Properties predicted by machine learning for possibly hypothetical materials (not calculations):

ML-r2SCAN, quasi-harmonic to first order predicts that Ta2BP3 (space group Pmma, #51) has a r2SCAN-calculated average linear thermal expansivity at T = 300 K of 5.7 10⁻⁶/K. ML-r2SCAN predicts that Y2PbO5 (space group P21/c) has a mean linear CTE at 300 K of 8.3 10⁻⁶/K. ML-r2SCAN, quasi-harmonic to first order predicts that ordered TiNi2Ga0.5Al0.5 (space group P4/mmm, #123) has a r2SCAN-calculated average linear thermal expansivity at T = 300 K of 11.1 10⁻⁶/K. ML-r2SCAN predicts that Ca5P3O (space group P63/mmc) has a mean linear CTE at 300 K of 14.8 10⁻⁶/K. ML-r2SCAN, quasi-harmonic to first order gives Nb6AuBi (space group Cmcm) a r2SCAN-calculated average linear thermal expansivity at T = 300 K of 9.1 10⁻⁶/K. ML-r2SCAN, quasi-harmonic to first order predicts that Ac3CdFe4Ni6Pd2 (space group Cmmm, #65) has a r2SCAN-calculated average linear thermal expansivity at T = 300 K of 12.9 10⁻⁶/K. ML-r2SCAN, quasi-harmonic to first order gives Sm2MoSi2 (space group P4/mbm, #127) a r2SCAN-calculated average linear thermal expansivity at T = 300 K of 8.9 10⁻⁶/K. ML-r2SCAN, quasi-harmonic to first order gives zinc-blende MnTe a r2SCAN-calculated average linear thermal expansivity at T = 300 K of 3.5 10⁻⁶/K. ML-r2SCAN, quasi-harmonic to first order gives Hf4LaAs3 (space group Pm-3m) a r2SCAN-calculated average linear thermal expansivity at T = 300 K of 9.6 10⁻⁶/K. ML-r2SCAN predicts that Zr15VSi16 (space group Cm) has a mean linear CTE at 300 K of 7.8 10⁻⁶/K. ML-r2SCAN, quasi-harmonic to first order predicts that ZrTi2Cu4 (space group I4/mmm, #139) has a r2SCAN-calculated average linear thermal expansivity at T = 300 K of 10.6 10⁻⁶/K. ML-r2SCAN gives Y2SiO5 (space group I222) a mean linear CTE at 300 K of 6.2 10⁻⁶/K.